Compound & Theory & Remark & Φ$_{Bn}$ [eV] \\
\hline
YNi$_{3}$ on top of 3C-SiC(110) & ML-r2SCAN with HSE06 band edges & this method failed a lab check & 0.61 \\
NiSi$_{2}$ on top of 3C-SiC(001) & ML-r2SCAN with HSE06 band edges & this method failed a lab check & 0.36 \\
AuIn$_{2}$ on top of diamond(110) & ML-r2SCAN with HSE06 band edges & this method failed a lab check & 3.98 \\
HfRh on top of GaAs(001) & ML-r2SCAN with HSE06 band edges & this method failed a lab check & 0.51 \\
ScRe2 on 6H-SiC(000-1) & ML-r2SCAN with HSE06 band edges & this method failed a lab check & 0.84 \\
Er$_{5}$Ga$_{3}$ on top of 6H-SiC(0001) & ML-r2SCAN with HSE06 band edges & this method failed a lab check; 4f levels left out & 0.87 \\
ZrRh$_{3}$ on top of α-Ga$_{2}$O$_{3}$(0001) & ML-r2SCAN with HSE06 band edges & this method failed a lab check & 0.53 \\
W$_{5}$Si$_{3}$ on top of AlGaN$_{2}$(0001) & ML-r2SCAN with HSE06 band edges & this method failed a lab check & 1.66 \\
V$_{3}$Pd on top of ZnO(10-10) & ML-r2SCAN with HSE06 band edges & this method failed a lab check & -0.15 \\
YSe on top of GaAs(110) & ML-r2SCAN with HSE06 band edges & this method failed a lab check & 0.77 \\
MgGa$_{2}$ on top of AlGaAs$_{2}$(001) & ML-r2SCAN with HSE06 band edges & this method failed a lab check & 0.78 \\
PtCoO$_{2}$ on top of AlP(001) & ML-r2SCAN with HSE06 band edges & this method failed a lab check & 1.02 \\
YCu$_{5}$ on top of O-terminated diamond(111) & ML-r2SCAN with HSE06 band edges & this method failed a lab check & 4.54 \\
IrGe on top of c-BN(001) & ML-r2SCAN with HSE06 band edges & this method failed a lab check & 3.51 \\
PdSi on top of AlP(110) & ML-r2SCAN with HSE06 band edges & this method failed a lab check & 0.88 \\
PtGe$_{2}$ on top of ZnS(001) & ML-r2SCAN with HSE06 band edges & this method failed a lab check & 1.61 \\
LaRu$_{2}$ on top of SiGe(110) & ML-r2SCAN with HSE06 band edges & this method failed a lab check & 0.70 \\
Zr$_{2}$Si on top of 4H-SiC(000-1) & ML-r2SCAN with HSE06 band edges & this method failed a lab check & 1.38 \\
Ti$_{2}$In$_{5}$ on top of SiGe(110) & ML-r2SCAN with HSE06 band edges & this method failed a lab check & 0.66 \\
Zr5Si3 on 3C-SiC(001) & ML-r2SCAN with HSE06 band edges & this method failed a lab check & 0.42 \\
Ru on top of 3C-SiC(110) & ML-r2SCAN with HSE06 band edges & this method failed a lab check & 0.66 \\
CaAu$_{5}$ on top of ZnO(0001) & ML-r2SCAN with HSE06 band edges & this method failed a lab check & -0.16 \\
PdGa on diamond(001) & ML-r2SCAN with HSE06 band edges & this method failed a lab check & 4.61 \\
Ir$_{2}$Si on top of Cd$_{2}$SeTe(001) & ML-r2SCAN with HSE06 band edges & this method failed a lab check & 0.20 \\